Estimated by a model fitted to DFT

P-6m2 TaN(10-10) grown on C2/m Y2Si2O7(110); ML-r²SCAN+rVV10 (remark: this method failed a lab check: work of separation); ideal work of separation (W_sep) 0.97 J/m²
Im-3m Ta(110) grown on I41/amd WB(001); ML-r²SCAN+rVV10; ideal work of separation (W_sep) 5.58 J/m²
Fm-3m Ni(111) grown on P-3m1 Ge2As2Te5(0001); ML-r²SCAN+rVV10 (remark: this method failed a lab check: work of separation); ideal work of separation (W_sep) 1.74 J/m²
I-4 Zr3Te(100) grown on I41/a BaMoO4(001); ML-r²SCAN+rVV10 (remark: this method failed a lab check: work of separation); ideal work of separation (W_sep) 1.9 J/m²
P-3m1 Co2AlSi2(0001) on P-62m Pd2Si(0001); ML-r²SCAN+rVV10; ideal work of separation (W_sep) 3.03 J/m²
Fm-3m NiSi2(111) grown on R3m Ga3PO7(11-20); ML-r²SCAN+rVV10 (remark: this method failed a lab check: work of separation); ideal work of separation (W_sep) 2.08 J/m²
P6/mmm VB2(10-11) on Cmcm ZrSi2(010); ML-r²SCAN+rVV10; ideal work of separation (W_sep) 3.01 J/m²
P-4m2 InGaSb2(100) [zincblende (110)] grown on Cc Cu2GeS3(010); ML-r²SCAN+rVV10; ideal work of separation (W_sep) 0.6 J/m²
Pm-3m NbIr3(100) grown on Pmmn Ag3Sn(100); ML-r²SCAN+rVV10; ideal work of separation (W_sep) 3.56 J/m²
P2/c ScTaO4(010) grown on P2/c ScNbO4(110); ML-r²SCAN+rVV10; ideal work of separation (W_sep) 1.17 J/m²
Pm-3n Mo3Ga(111) grown on P63/mmc Ti2AlC(0001); ML-r²SCAN+rVV10; ideal work of separation (W_sep) 4.24 J/m²
Re(0001) coating on HfSi2(101); ML-r²SCAN+rVV10 (remark: this method has passed no lab check, and failed one on pairs that react); separation work 3.72 J/m²